Approximate values from a learned model for materials that may not exist (not first-principles results).

[ML-PBEsol+U] Gd5Re2O12 [#98]: static dielectric constant = 18.1
[ML-HSE06] Mn3ZrS5 [#9]: predicted energy band gap = 1.48 eV
[ML-r2SCAN+rVV10 with HSE06 band edges] Ru(0001) on SiO2(100) (rutile structure): electron injection barrier = 2.78 eV
[ML-HSE06 + SOC] In0.625Ga0.375As0.6875P0.3125/In0.75Al0.1875Ga0.0625As heterojunction grown on GaSb(001) (remark: this method failed a lab check): conduction-band edge of In0.75Al0.1875Ga0.0625As above that of In0.625Ga0.375As0.6875P0.3125 = 0.06 eV
[ML-r2SCAN] Cs4RbInPb8 [#166]: clamped-ion permittivity ε∞ computed with the r2SCAN functional = 12.4
[ML-r2SCAN] ScZr5Ru6 [#65]: plasma frequency = 4.91 eV
[ML-r2SCAN+rVV10] CoAl(110) on Si2N2O(110) (remark: this method failed a lab check): W_sep = 1.95 J/m^2
[ML-r2SCAN+rVV10] melt-quenched amorphous Hf20.3Si7.9Al6.2O65.6 (remark: a learned potential made the glass): volumetric mass density = 6.83 g/cm3
[an ML model of a dielectric-dependent hybrid + SOC] La0.5Bi0.5Sc0.5In0.5O3/Ba0.5Pb0.5SnO3 heterojunction grown on SrTiO3(001) (remark: this method failed a lab check): conduction-band edge of Ba0.5Pb0.5SnO3 above that of La0.5Bi0.5Sc0.5In0.5O3 = -1.61 eV
[ML-r2SCAN] Ca2La3Nb15Zn10 [#115]: predicted energy band gap = 0.00 eV
[ML-r2SCAN] SrGd3Ga14Ni3BRh2 [#10]: plasma frequency = 3.11 eV
[ML-HSE06] PF3 [#36]: predicted energy band gap = 7.11 eV
[ML-r2SCAN] KNa3ReB3 [#187]: bulk elastic modulus = 23.7 GPa
[ML-r2SCAN] MoTl on a-HfO2 (remark: a learned potential made the glass): work of separation W_sep without relaxation = 0.54 J/m^2
[ML-HSE06] CsMnBiSe3 [#63]: predicted energy band gap = 1.83 eV
[ML-r2SCAN] CaPdTeO6 [#7]: shear modulus = 68 GPa